Task: estimate the ML-DFT (r2SCAN) result for Mg6AlSiSn5 in No. 146.
Answer: ω_p 3.99 eV

Task: estimate the ML-r²SCANh result for ZnAg2GeS4 in No. 82.
Answer: static dielectric constant κ 8.6

Q: What does ML-DFT (r2SCAN) give for MoSi2/BeTe(001)?
A: The interface energy E_int is 2.20 J/m².

Q: What does ML-r²SCAN+rVV10 give for Fm-3m HfN(100) with a Fm-3m PtIn2(111) overlayer (remark: this method failed a lab check)?
A: The work of interfacial separation is 1.66 J/m².

Task: estimate the ML-DFT (r2SCAN) result for In3SbS4 in No. 123.
Answer: room-temperature resistivity 66 μΩ-cm

Task: estimate the ML-DFT (r2SCAN) result for the (010) facet of CdLi2SiS4 in No. 31.
Answer: IP 6.13 eV

Task: estimate the ML-r²SCAN+rVV10 result for ML α-In2Se3 (octahedral In down) contacted by As(0001).
Answer: rigid work of separation 0.29 J/m²

Task: estimate the ML-DFT (r2SCAN) result for Pt3Ti11B12C4 in No. 164.
Answer: bulk elastic modulus 250 GPa

Task: estimate the ML-r²SCAN, quasi-harmonic to first order result for V2BaSb2 in No. 25.
Answer: mean linear thermal expansion coefficient at 300 K from r2SCAN 12.8 ×10⁻⁶ K⁻¹

Q: What does ML-r²SCAN+rVV10 give for Na3GaP2O8 in No. 2?
A: The predicted bandgap is 5.04 eV.

Q: What does ML-r²SCAN+rVV10 give for Pnma SrRuO3(010) with a Fm-3m TiN(100) overlayer (remark: this method failed a lab check)?
A: The work of interfacial separation is 3.70 J/m².

Task: estimate the ML-DFT (r2SCAN) result for Ag3MnZrSe5 in No. 2.
Answer: mean linear CTE at 300 K 17.6 ×10⁻⁶ K⁻¹

Task: estimate the ML-DFT (r2SCAN) result for SrCu6Al in Immm.
Answer: bulk elastic modulus 92 GPa

Q: What does ML-r²SCAN+rVV10 with HSE06 band edges give for P-6m2 TaN(11-20)/P21 Te2O5(001) (remark: this method failed a lab check)?
A: The E_c − E_F at the interface is 0.67 eV.

Q: What does ML-DFT (r2SCAN) give for Ti2ThO6 in No. 15?
A: The static dielectric constant κ is 33.6.

Task: estimate the ML-r²SCAN+rVV10 with HSE06 band edges result for Pm-3n W(100)/C2/c Ba2ZnO3(001), lattice match 2 (remark: this method failed a lab check).
Answer: E_c − E_F at the interface 1.07 eV